Estimates from a network trained on simulations for real and hypothetical materials (not simulated directly)

With ML-r²SCAN with hybrid band edges, we obtain for Al0.9Mg0.1O1.45 in contact with GaN (remark: a learned potential made the glass; this method failed a lab check) a CBO (Al0.9Mg0.1O1.45 relative to GaN) of 2.46 eV.

Calculations on SiMgO3 in contact with GaN with ML-r²SCAN with hybrid band edges (remark: a learned potential made the glass; this method failed a lab check) yield a CBO (SiMgO3 relative to GaN) of 3.01 eV.